Formula & Symmetry & System & Functional & Remark & Result \\
\hline
trigonal Pr2O2Se(01-11) on rhombohedral AgInO2(11-20) & - & - & ML-r2SCAN+rVV10 & this method failed a lab check & work of separation 1.13 J/m² \\
U4O4(AsO4)5 & Cc, No. 9 & - & ML-r2SCAN+U & - & mean electron effective mass 48 electron masses \\
FeSi23(211) & Pm-3n, No. 223 & - & ML-r2SCAN & - & surface energy 1.30 J/m² \\
CaHfSnTeO8 & Cmmm & temperature: 300 & ML-r2SCAN & - & mean lattice thermal conductivity with one isotope of each element at 300 K by the Boltzmann equation in r2SCAN 14.5 W/(m K) \\
Ga3AsS3(11-23) & R3m, No. 160 & - & ML-r2SCAN+rVV10 & - & surface energy 0.74 J/m² \\
interface of SrZrO3 with K0.5Na0.5SbO3, (001) orientation, at the in-plane lattice constant of Sr0.5Pb0.5HfO3 & - & - & an ML model of a dielectric-dependent hybrid + SOC & this method failed a lab check & electron barrier from the first layer into the second -3.99 eV \\
GeSeS glass (atomic ratio Ge:Se:S = 26:25:49) & - & - & ML-r2SCAN+D3 & a learned potential made the glass & formation energy -0.18 eV/atom \\
interface of Al0.3125Ga0.6875As with In0.1875Ga0.8125As0.625P0.375, (001) orientation, at the in-plane lattice constant of GaAs & - & - & ML-HSE06 + SOC & this method failed a lab check & electron barrier from the first layer into the second -0.22 eV \\